{"formula": "orthorhombic TiPbO3", "sg": "Amm2", "case": "(100) surface plane", "xc": "ML-r2SCAN+rVV10", "surface energy per unit area [J/m^2]": 1.10}
{"formula": "Gd2SHf3As3", "sg": "C2/m", "case": "(203) surface", "xc": "ML-DFT (r2SCAN)", "surface energy per unit area [J/m^2]": 1.14}
{"formula": "cubic Al2ZnNi", "sg": "Fm-3m", "case": "(110) surface plane", "xc": "ML-DFT (r2SCAN)", "surface energy per unit area [J/m^2]": 0.85}
{"formula": "orthorhombic Ag3Rb2Se3", "sg": "Cmc21", "case": "(010) surface plane", "xc": "ML-r2SCAN+rVV10", "surface energy per unit area [J/m^2]": 0.34}
{"formula": "tetragonal Ag2Ni17Ga2Pm4", "sg": "P-4m2", "case": "(001) surface plane", "xc": "ML-DFT (r2SCAN)", "surface energy per unit area [J/m^2]": 1.61}
{"formula": "NaLa2RhO6", "sg": "P21/c", "case": "(110) surface", "xc": "ML-DFT (r2SCAN)", "surface energy per unit area [J/m^2]": 1.02}
{"formula": "FrLiBr2", "sg": "Cmcm", "case": "(001) surface", "xc": "ML-r2SCAN+rVV10", "surface energy per unit area [J/m^2]": 0.26}
{"formula": "BaCoRhO4", "sg": "Pnma", "case": "(001) surface", "xc": "ML-DFT (r2SCAN)", "surface energy per unit area [J/m^2]": 1.14}
{"formula": "tetragonal Hf2AlMgN4", "sg": "P4/mmm", "case": "(114) surface plane", "xc": "ML-DFT (r2SCAN)", "surface energy per unit area [J/m^2]": 1.47}
{"formula": "orthorhombic Ga3Ru4Sc", "sg": "Pmmm", "case": "(102) surface plane", "xc": "ML-DFT (r2SCAN)", "surface energy per unit area [J/m^2]": 1.95}
{"formula": "tetragonal Ti4O5", "sg": "I4/m", "case": "(100) surface plane", "xc": "ML-DFT (r2SCAN)", "surface energy per unit area [J/m^2]": 1.31}
{"formula": "Co2ZnGe", "sg": "P4/mmm", "case": "(113) surface", "xc": "ML-DFT (r2SCAN)", "surface energy per unit area [J/m^2]": 1.62}